Formula, Space group, Method, Remark, Result
Sr₂CuAlO₃S, "Pc, monoclinic", ML-r²SCAN, -, hole effective mass mh* 2.5 mₑ
AlIr(0 1 0) slab, "Cmcm, orthorhombic", ML-r²SCAN, -, γ_surf 1.8 J m-2
ordered MnGa₀.₅Al₀.₅, "Pmmm, orthorhombic", ML-GGA-PBEsol, -, rigidity modulus 86 GPa
melt-quenched amorphous Si₀.₈₁Y₀.₁₉O₁.₁₂N₀.₅₃, -, ML-HSE, a learned potential made the glass, predicted energy gap including band tails 4.6 eV